Crystal, Symmetry, Method, Estimated band gap [eV]
Lu2Si2O7, Fd-3m, ML-r2SCAN+U, 5.50
AlSbI6, C2/m, ML-r2SCAN+rVV10, 2.28
NaEu(C2O4)(MoO3)·3H2O, P-1, ML-r2SCAN+rVV10, 0.40
HfIn2Au, R-3m, ML-r2SCAN+rVV10, 0.00